Estimates for ideal, clean interfaces

Q: What does ML-estimated r²SCAN+rVV10 give for ScGe2(010) with a NiS(02-21) overlayer?
A: The work of separation is 2.33 J/m².

Task: estimate the ML-estimated r²SCAN+rVV10 result for InGa3N4(010) [wurtzite (11-20)] with a Zr3Si(100) overlayer (remark: this method failed a lab check: work of separation).
Answer: work of separation 3.51 J/m²

Task: estimate the ML-estimated r²SCAN+rVV10 result for Sb(0001) on MgWO4(−111) (wolframite structure) (remark: this method failed a lab check: a work of adhesion's change between two substrates).
Answer: work of separation 0.29 J/m²

Q: What does ML-estimated r²SCAN+rVV10 give for Pt3Si(110) with a LiPd(0001) overlayer?
A: The work of separation is 3.44 J/m².

Task: estimate the ML-estimated r²SCAN+rVV10 result for NdSF(001) with a Fe4N(110) overlayer (remark: this method failed a lab check: work of separation).
Answer: work of separation 1.81 J/m²

Task: estimate the ML-estimated r²SCAN+rVV10 result for ZnSb(100) with a NaInS2(10-14) overlayer.
Answer: work of separation 0.3 J/m²

Task: estimate the ML-estimated r²SCAN+rVV10 result for B6O(01-12) with a rhombohedral LaAlO3(01-12) overlayer.
Answer: work of separation 2.64 J/m²

Task: estimate the ML-estimated r²SCAN+rVV10 result for Fe3C(110) with a Ti3O(10-10) overlayer.
Answer: work of separation 3.52 J/m²

Task: estimate the ML-estimated r²SCAN+rVV10 result for TbHg(100) with a Mn2Au(103) overlayer.
Answer: work of separation 2.82 J/m²

Task: estimate the ML-estimated r²SCAN+rVV10 result for Mo3Ga(111) with a Pm(0001) overlayer.
Answer: work of separation 3.47 J/m²

Task: estimate the ML-estimated r²SCAN+rVV10 result for Pnma LaBO3(101) on P4/nmm Ba2OTe(001).
Answer: work of separation 0.9 J/m²

Task: estimate the ML-estimated r²SCAN+rVV10 result for PtSi(210) (MnP structure) covered by CuPd(110) (remark: this method has passed no lab check, and failed one on pairs that react).
Answer: work of separation 3 J/m²

Task: estimate the ML-estimated r²SCAN+rVV10 result for cubic GeTe(100) with a SiTe2(01-11) overlayer (remark: this method failed a lab check: work of separation).
Answer: work of separation 0.25 J/m²

Q: What does ML-estimated r²SCAN+rVV10 give for CoPt(001) with a Ti5Si4(001) overlayer?
A: The work of separation is 4.67 J/m².

Task: estimate the ML-estimated r²SCAN+rVV10 result for RbBr(100) with a NbIr(101) overlayer (remark: this method failed a lab check: work of separation).
Answer: work of separation 0.75 J/m²

Task: estimate the ML-estimated r²SCAN+rVV10 result for NiSi2(110) with a PaAs(100) overlayer.
Answer: work of separation 1.91 J/m²